{"compound": "amorphous Se14B6S80", "method": "ML-r2SCAN with HSE06's shift", "remark": "a learned potential made the glass; this method failed a lab check", "predicted Tauc optical gap [eV]": 2.23}
{"compound": "amorphous Si44Y36Mo20 oxynitride with 16% N", "method": "ML-r2SCAN with HSE06's shift", "remark": "a learned potential made the glass; this method failed a lab check", "predicted Tauc optical gap [eV]": 3.82}
{"compound": "melt-quenched amorphous Ti-Sr-Y-Al-O (cation ratio Ti:Sr:Y:Al = 57:24:12:7)", "method": "ML-r2SCAN with HSE06's shift", "remark": "a learned potential made the glass; this method failed a lab check", "predicted Tauc optical gap [eV]": 4.43}
{"compound": "amorphous Si89B11 oxynitride with 50% N", "method": "ML-r2SCAN with HSE06's shift", "remark": "a learned potential made the glass; this method failed a lab check", "predicted Tauc optical gap [eV]": 5.05}
{"compound": "amorphous Si79Ta21 oxide", "method": "ML-r2SCAN with HSE06's shift", "remark": "a learned potential made the glass; this method failed a lab check", "predicted Tauc optical gap [eV]": 5.53}
{"compound": "melt-quenched amorphous silicon-tellurium-selenium (30 at.% Si, 51 at.% Te and 19 at.% Se)", "method": "ML-r2SCAN with HSE06's shift", "remark": "a learned potential made the glass; this method failed a lab check", "predicted Tauc optical gap [eV]": 1.29}
{"compound": "amorphous Co66B27Sr7 oxide", "method": "ML-r2SCAN with HSE06's shift", "remark": "a learned potential made the glass; this method failed a lab check", "predicted Tauc optical gap [eV]": 3.88}
{"compound": "melt-quenched amorphous Si-Al-Sc-O (cation ratio Si:Al:Sc = 57:29:14)", "method": "ML-r2SCAN with HSE06's shift", "remark": "a learned potential made the glass; this method failed a lab check", "predicted Tauc optical gap [eV]": 6.22}